Ga<sub>0.0625</sub>In<sub>0.9375</sub>As/In<sub>0.25</sub>Al<sub>0.25</sub>Ga<sub>0.5</sub>As<sub>0.3125</sub>Sb<sub>0.6875</sub> interface, pseudomorphic on GaSb(001) / ML-HSE06+SOC (remark: this method failed a lab check) / valence band offset ΔE<sub>v</sub> (positive if lower in the second layer): -0.34 eV
NiTl [Fd-3m], (111) surface / ML-PBEsol / γ<sub>surf</sub>: 0.67 J/m^2
Zn5Cr2Fe5MoPd9 [P4/mmm] / ML-r²SCAN / ΔE<sub>f</sub>: -0.21 eV atom⁻¹
ZrInTbS<sub>5</sub> [P-1] / ML-HSE06+D3 / ΔE<sub>f</sub>: -1.58 eV atom⁻¹
GaTi<sub>2</sub>Si [I4<sub>1</sub>md], (310) face / ML-PBEsol / γ<sub>surf</sub>: 1.92 J/m^2
monolayer WSi<sub>2</sub>N<sub>4</sub> supported on Co(10-10) / ML-r2SCAN+rVV10 / ideal work of separation (unrelaxed): 0.54 J/m^2
Zn<sub>4</sub>Ba<sub>3</sub> [R-3], (14-50) face / ML-r²SCAN / E<sub>vac</sub> − E<sub>F</sub>: 2.42 eV
film of Mg(0001) on BaSnO<sub>3</sub>(100) / ML-r2SCAN+rVV10 with HSE06 band edges (remark: this method failed a lab check) / φ<sub>Bn</sub>: -0.80 eV
SeSiO3 [R-3c] / ML-r²SCAN / total (electronic + ionic) dielectric constant: 8.9
Ga<sub>2</sub>AuV [I4/mmm] / ML-r²SCAN / ω<sub>p</sub>: 3.20 eV
ordered InAs<sub>0.5</sub>P<sub>0.5</sub> [P-4m2], point defect C<sub>As</sub> / ML-r2SCAN+rVV10 with HSE06 band edges (remark: further charges may be stable) / trap level E<sub>t</sub> − E<sub>v</sub> (0/-): 0.01 eV
PbTi<sub>0.75</sub>Hf<sub>0.25</sub>O<sub>3</sub>/CaTiO<sub>3</sub> interface, pseudomorphic on YInO<sub>3</sub>(001) / an ML model of a dielectric-dependent hybrid+SOC (remark: this method failed a lab check) / valence band offset ΔE<sub>v</sub> (positive if lower in the second layer): 0.88 eV
Fm-3m TiN(100) on Ibam Ba2ZnSb2(011) / ML-r2SCAN+rVV10 (remark: this method failed a lab check) / work per unit area to separate the interface into two free surfaces: 0.63 J/m^2
crystalline TiPdC<sub>2</sub> on a-Al<sub>2</sub>O<sub>3</sub> / ML-r²SCAN (remark: a learned potential made the glass; this method failed a lab check) / eWF: 4.42 eV
UIrSi2 [Immm] / ML-r²SCAN / shear modulus μ: 81 GPa
Si-Al-O-N glass (cation ratio Si:Al = 51:49, N/(N+O) = 0.23) / ML-r²SCAN (remark: a learned potential made the glass) / energy of formation (E<sub>form</sub>): -2.51 eV atom⁻¹
Bi (elemental bismuth) [R-3m], dilute-limit Pt incorporation / ML-r2SCAN+rVV10 / heat of solution with respect to the pure elemental solute: 0.73 eV
CoHoC<sub>2</sub> [Amm2] / ML-r²SCAN / ΔE<sub>f</sub>: -0.41 eV atom⁻¹
Al<sub>0.5625</sub>Ga<sub>0.4375</sub>As<sub>0.5</sub>Sb<sub>0.5</sub>/In<sub>0.625</sub>Al<sub>0.375</sub>As<sub>0.4375</sub>Sb<sub>0.5625</sub> interface, pseudomorphic on InP(001) / ML-HSE06+SOC (remark: this method failed a lab check) / conduction band offset ΔE<sub>c</sub> (positive if lower in the first layer): -0.37 eV
monolayer WS2 on Cu(111) / ML-r2SCAN+rVV10 with HSE06 band edges (remark: this method failed a lab check) / φ<sub>Bn</sub>: 0.56 eV
MnMgK<sub>4</sub>Cl<sub>8</sub> [I-4], (102) face / ML-r2SCAN+rVV10 / ionization potential (IP): 5.65 eV
β-Ga<sub>2</sub>O<sub>3</sub>(-201) contacted by RhSi / ML-r2SCAN with HSE06 band edges (remark: this method failed a lab check) / φ<sub>Bn</sub>: 0.10 eV
WSe<sub>2</sub>(0001) covered by Cs<sub>2</sub>TeBr<sub>6</sub>(111) / ML-r2SCAN+rVV10 (remark: this method failed a lab check) / work per unit area to separate the interface into two free surfaces: 0.24 J/m^2
SnHfRh<sub>2</sub> [I4/mmm], (112) face / ML-r²SCAN / γ<sub>surf</sub>: 1.45 J/m^2
Sn<sub>3</sub>Cr on a-ZrO<sub>2</sub> / ML-r²SCAN (remark: a learned potential made the glass) / work of separation W<sub>sep</sub> without relaxation: 0.60 J/m^2
RhCu<sub>7</sub>Co<sub>2</sub>TiZr<sub>3</sub> [R-3m] / ML-r²SCAN / estimated VBM–CBM gap: 0.00 eV
R-3m BaGeF6(11-20) on Pm-3m ScAl3(111) / ML-r2SCAN+rVV10 (remark: this method failed a lab check) / work per unit area to separate the interface into two free surfaces: 0.61 J/m^2
amorphous Y1O1.09N0.27 on Ge / ML-r2SCAN with hybrid band edges (remark: a learned potential made the glass; this method failed a lab check) / conduction-edge offset (insulator relative to the semiconductor): 1.84 eV
ZnErRbSe<sub>3</sub> [Cmcm], point defect As<sub>Se</sub> / an ML model of the study of a defect (r2SCAN+rVV10, against HSE06's band edges, with one trapped carrier's self-interaction removed) (remark: further charges may be stable) / ΔE<sub>f</sub> of the defect at midgap under optimal growth conditions for its formation: 0.52 eV
AgMgCe [P-62m], (10-10) face / ML-RPBE / RPBE-calculated oxygen adsorption energy ΔE_O*: -2.96 eV
RhCeBa<sub>3</sub>O<sub>6</sub> [Pm], (011) face, from the bulk band edges / ML-HSE06 / ionization potential (IP): 3.07 eV
Pbcn W2C(010) on Pm-3m BaZrO3(100) / ML-r2SCAN+rVV10 with HSE06 band edges (remark: this method failed a lab check) / φ<sub>Bn</sub>: 1.15 eV